Calculated results with some random noise added

formula; space group; case; theory; remark; fixed-charge binding energy (q = -3) [eV]
alpha-Al2O3; R-3c; nearest-neighbour configuration of one C atom in place of a host O atom and a single Hf atom replacing Al; approximate HSE06; "C_O–Hf_Al(-3) has rearranged away from the named sites; the host may rearrange around C_O–Hf_Al(-3)"; 0.12